1. Hf<sub>2</sub>Si contact on GaN(0001): ML-r2SCAN meta-GGA interfacial energy γ -1.29 J/m²
2. ScPd<sub>2</sub>Ga contact on AlGaN<sub>2</sub>(000-1): ML-r2SCAN meta-GGA interfacial energy γ 0.63 J/m²
3. La<sub>3</sub>Se<sub>4</sub> contact on AlGaN<sub>2</sub>(0001): ML-r2SCAN meta-GGA interfacial energy γ 1.40 J/m²
4. Be contact on 4H-SiC(0001): ML-r2SCAN meta-GGA interfacial energy γ 2.07 J/m²
5. ZrC on 4H-SiC(0001): ML-r2SCAN meta-GGA interfacial energy γ 1.90 J/m²
6. Zr2Ga on β-Ga2O3(001): ML-r2SCAN meta-GGA interfacial energy γ -2.35 J/m²
7. LaPd<sub>3</sub> contact on Si(100), with segregated B: ML-r2SCAN meta-GGA interfacial energy γ 0.15 J/m²
8. YPt<sub>3</sub> contact on InAlP<sub>2</sub>(001): ML-r2SCAN meta-GGA interfacial energy γ 0.02 J/m²
9. NbNi<sub>3</sub> contact on Ga<sub>2</sub>AsP(110): ML-r2SCAN meta-GGA interfacial energy γ 0.85 J/m²
10. Sc<sub>3</sub>RuC<sub>4</sub> contact on Si(110), with segregated In: ML-r2SCAN meta-GGA interfacial energy γ 0.38 J/m²
11. VB<sub>2</sub> contact on AlP(110): ML-r2SCAN meta-GGA interfacial energy γ 1.68 J/m²
12. Ti3SiC2 on c-BN(001): ML-r2SCAN meta-GGA interfacial energy γ 0.65 J/m²
13. TiFe contact on GaN(10-10): ML-r2SCAN meta-GGA interfacial energy γ 0.95 J/m²
14. NbO contact on Si(111): ML-r2SCAN meta-GGA interfacial energy γ -0.48 J/m²
15. TiIr3 on Si(111): ML-r2SCAN meta-GGA interfacial energy γ -0.17 J/m²
16. TiPt<sub>8</sub> contact on AlN(0001): ML-r2SCAN meta-GGA interfacial energy γ 1.57 J/m²
17. CrB contact on AlSb(001): ML-r2SCAN meta-GGA interfacial energy γ 1.90 J/m²
18. ErSb contact on ZnSe(110): ML-r2SCAN meta-GGA interfacial energy γ -0.59 J/m²
19. VAu<sub>2</sub> contact on Ga<sub>2</sub>AsP(110): ML-r2SCAN meta-GGA interfacial energy γ 0.81 J/m²
20. Tb contact on GaAs(100): ML-r2SCAN meta-GGA interfacial energy γ -3.69 J/m²
21. RhAs contact on c-BN(110): ML-r2SCAN meta-GGA interfacial energy γ 3.70 J/m²
22. NbNi<sub>3</sub> contact on ZnO(0001): ML-r2SCAN meta-GGA interfacial energy γ 0.77 J/m²
23. PtSn contact on AlN(000-1): ML-r2SCAN meta-GGA interfacial energy γ 2.15 J/m²
24. ZrVSi contact on ZnTe(110): ML-r2SCAN meta-GGA interfacial energy γ 0.57 J/m²
25. PdIn on InP(001): ML-r2SCAN meta-GGA interfacial energy γ 0.82 J/m²
26. WN contact on GaAs(100): ML-r2SCAN meta-GGA interfacial energy γ -0.90 J/m²
27. ScNi2Ga on InGaAs2(001): ML-r2SCAN meta-GGA interfacial energy γ 0.08 J/m²
28. Y3Ge5 on InP(110): ML-r2SCAN meta-GGA interfacial energy γ -0.19 J/m²
29. Ti<sub>3</sub>Ga contact on Ga<sub>2</sub>AsSb(110): ML-r2SCAN meta-GGA interfacial energy γ 0.37 J/m²
30. ScIr<sub>2</sub> contact on InP(110): ML-r2SCAN meta-GGA interfacial energy γ 0.19 J/m²
31. VP contact on β-Ga<sub>2</sub>O<sub>3</sub>(010): ML-r2SCAN meta-GGA interfacial energy γ 1.53 J/m²
32. Sc contact on ZnSe(001): ML-r2SCAN meta-GGA interfacial energy γ -2.33 J/m²